Output of a DFT surrogate for known or invented materials.

Q: What does ML-r²SCAN+rVV10 give for Er₂InTe (I4₁/amd, No. 141) (remark: 4f levels left out)?
A: The predicted band gap is 0.00 eV.

Task: estimate the ML-HSE06 result for a Ga vacancy defect in Ag₂Ga₂SeS₃ (C2, No. 5) (remark: further charges may be stable).
Answer: transition level above valence band (+1/0) 0.61 eV

Task: estimate the ML-r²SCAN result for ScSn₂ deposited on InGaP₂(001).
Answer: interface energy -0.15 J/m²

Q: What does ML-r²SCAN+rVV10 give for amorphous indium-tellurium (43 at.% In and 57 at.% Te) (remark: a learned potential made the glass)?
A: The density is 5.74 g/cm³.

Q: What does ML-r²SCAN with HSE06 band edges give for Na substituting for Cd in Cu₂CdSiSe₂S₂ (C2, No. 5) (remark: further charges may be stable)?
A: The transition level above valence band (0/-1) is 0.09 eV.

Q: What does ML-r²SCAN with HSE06 band edges give for Sc₂Sb deposited on diamond(001) (remark: this method failed a lab check)?
A: The electron barrier is 4.02 eV.

Q: What does ML-r²SCAN+D3 give for amorphous germanium-tellurium-selenium (56 at.% Ge, 24 at.% Te and 20 at.% Se) (remark: a learned potential made the glass)?
A: The formation energy is 0.01 eV/atom.

Task: estimate the ML-r²SCAN+U result for the (0 0 1) CaSc₂VO₆ surface (P1, No. 1).
Answer: surface energy 1.17 J/m2